tetragonal CuGaAlO$_4$ in No. 91 by ML-r2SCAN+U => estimated least direct gap slope with log volume 0.9 eV